Within ML-DFT (r2SCAN), TiNbB3 (space group Cmcm) is found to have a plasma frequency of 3.91 eV.
MoNb4Zr (space group C2/m) was studied in ML-DFT (r2SCAN), where its estimated band gap equals 0.00 eV.
Ga2Sr7Se6F8 (space group C2/m) was studied in ML-DFT (r2SCAN), where its static dielectric constant equals 11.9.
Within ML-DFT (r2SCAN), a single Pd ↔ Bi site swap in BiPd5 (space group C2/m) (charge: 0) is found to have an energy to exchange two nearby atoms of 1.16 eV.
Within ML-DFT (r2SCAN), IrNb2Ti (space group Ama2) is found to have a shear modulus of 97 GPa.
a-HfO2 with an Au3V metal gate was studied in ML-DFT (r2SCAN) (remark: a learned potential made the glass), where its unrelaxed work of separation equals 1.26 J/m².
melt-quenched amorphous Ge31Sb35Se34 (at.%) was studied in ML-r²SCAN+rVV10 (remark: a learned potential made the glass), where its density equals 5.34 g/cm³.
GaZnAl4La12 (space group Cmmm) was studied in ML-DFT (r2SCAN), where its plasma energy in r2SCAN equals 1.93 eV.
Within ML-DFT (r2SCAN), amorphous Si52Al30Zr18 oxide (remark: a learned potential made the glass) is found to have a static dielectric constant of 6.90.
A Dy(Ba) center in SnBaO3 (space group Pm-3m) (in the growth that favours it most) was studied in ML-r²SCAN with HSE06 band edges (remark: further charges may be stable), where its formation energy with Fermi level in mid gap equals -0.17 eV.
Sc2IrO5 (space group Cc) was studied in ML-DFT (r2SCAN), where its formation energy equals -2.66 eV per atom.
FeCuBaO3 (space group Pc) was studied in ML-hybrid DFT (HSE06), where its estimated band gap equals 2.96 eV.
Within ML-DFT (r2SCAN), BiLaO2Te (space group P2_1/m) is found to have a bulk modulus of 63 GPa.
Pt4Zn (space group I4/m) was studied in ML-DFT-PBEsol, where its phonon-limited resistivity at 300 K equals 44.0 μΩ cm.
A V(Ca) center in CaTeSe2 (space group Pm) (in the growth that favours it most) was studied in ML-r²SCAN+rVV10 with HSE06 band edges (remark: further charges may be stable), where its formation energy with Fermi level in mid gap equals 0.42 eV.
Within ML-DFT (r2SCAN), Mo3S2P (space group P-6m2) is found to have a bulk modulus of 199 GPa.